Estimates, from a fitted model

ML-estimated modulus of rigidity [GPa]
Ca3SmCl9 14
scandium pyrogermanate 66
Mn2Cu2Ge (space group Cmmm) 49
Mg3Sb1.9Te0.1 16
AsPt3 46
CaGd2Al2O7 110
Ni0.99Pt0.01 (space group Im-3m) 80
Rh2(SO4)3 42
Sr0.1Y0.9CrO3 110
Ge0.94Pt0.06O2 67
B4N 210
La2.66Ca0.34OsO7 57
Ga2(FeSi)3 100
Ir0.2Ru0.8 200
SmTlGeAu3 23
Al0.8Rh0.04Co6.28W0.88 100
Li3W15Se17 24
As1.92P0.08Te3 19
MgHgBi2S5 21
Ba0.1Mg0.9CdSn2P4 29
Rb0.8Na0.2 1.0
Cr3AlC 110
Nb0.8V0.2C0.969 200
VFe3 90
MoCoNi 100
Hg0.7I0.3 8.0
Zr2Al3GeRu 80
NaCdCl3 (space group P6_3/mmc, no. 194) 9
Ag2MgSnTe4 13
LaAl0.45Ni4.55 58
Zr3Ge 59
Au2Co5 60